| crystal | symmetry | method | E_form [eV per atom] |
|---|---|---|---|
| Hf9Ta7N24 | C2 | ML-r²SCANh | -1.56 |
| K6Rb3Gd2FeF18 | #6 | ML-r²SCAN | -3.32 |
| Tb6Sn17Pb34C9 | #166 | ML-r²SCAN | -0.09 |
| Na2VAs2 | #72 | ML-r²SCAN | -0.56 |
| RbK2ZnH5 | #140 | ML-r²SCAN | -0.29 |
| Ir3Si | #63 | ML-r²SCAN | -0.31 |
| LiSbS2 | #43 | ML-r²SCAN | -0.77 |
| YPdSc | P-62m | ML-r²SCAN | -0.67 |